Surrogate-model predictions

ML-HSE06 predicts that As substituting for Si next to a Mn atom at an interstitial site in silicon has a binding energy (positive if they attract) (Fermi level at the conduction band's bottom) of 0.36 eV. estimated HSE06 gives a nearest-neighbor pair of Ca at an Al site and a Be_Al substitution in α-Al2O3 a neutral-state association energy of 1.14 eV.